Machine-learning estimates, not calculations

We ran ML-r2SCAN+rVV10 on P63/mmc Ru(0001) on Pm-3m RuAl(111) and found that its work of separation W_sep is 4.75 J/m2.